compound & functional & remark & electron Schottky barrier [eV] \\
\hline
1L α-In2Se3 (tetrahedral In down)/PdBi2 interface & ML-r2SCAN+rVV10 with HSE06 band edges & this method failed a lab check & 0.13 \\
1L SnS2/Rh(100) interface & ML-r2SCAN+rVV10 with HSE06 band edges & this method failed a lab check & 0.68 \\